Estimated by a model fitted to DFT

P4/mbm Mo3B2(201) on P21/m Ir4Si5(001) by estimated r²SCAN+rVV10 => work of separation 3.6 J/m²
Cr (110) on a Sn-terminated CaSnO3 (010) substrate by estimated r²SCAN+rVV10 (remark: this method failed a lab check: a work of adhesion's change between two substrates) => work of separation 3.4 J/m²
Pm-3m Ca3SnO(110) on Pm-3m CsCl(110) by estimated r²SCAN+rVV10 => work of separation 0.4 J/m²
Ca (111) on a Ta-terminated Ta2B (001) substrate by estimated r²SCAN+rVV10 (remark: this method has passed no lab check, and failed one on pairs that react) => work of separation 2.2 J/m²
Ag3Sn (100) on MgO2H2 (0001) by estimated r²SCAN+rVV10 (remark: this method failed a lab check: work of separation) => work of separation 0.4 J/m²
Pm-3m ScPt3(100) on P6/mmm TiB2(10-12) by estimated r²SCAN+rVV10 => work of separation 4.7 J/m²
Ta2Te3 (20-1) on ThO2 (111) by estimated r²SCAN+rVV10 (remark: this method failed a lab check: work of separation) => work of separation 0.4 J/m²
P4/mmm SrNb4O6(001) on P63mc MoN(10-10) by estimated r²SCAN+rVV10 => work of separation 1.9 J/m²
Cmcm TaB(111) on C2/m TaTe2(20-1) by estimated r²SCAN+rVV10 => work of separation 1.2 J/m²
WSi2 (110) on PbTi3O7 (001) by estimated r²SCAN+rVV10 (remark: this method failed a lab check: work of separation) => work of separation 1.6 J/m²
zinc-blende BN (110) on BeS (110) by estimated r²SCAN+rVV10 => work of separation 1.2 J/m²
LaPd3 (100) on ZrGe2 (001) by estimated r²SCAN+rVV10 => work of separation 3.1 J/m²
NaBr (110) on Ag2SO4 (011) by estimated r²SCAN+rVV10 => work of separation 1 J/m²
MgSiAs2 (001) on BaZnF4 (010) by estimated r²SCAN+rVV10 => work of separation 0.7 J/m²
CuAlS2 (110) on hexagonal MoTe2 (0001) by estimated r²SCAN+rVV10 => work of separation 0.3 J/m²
hexagonal CdSe (11-20) on Ba2ZnSb2 (010) by estimated r²SCAN+rVV10 => work of separation 0.8 J/m²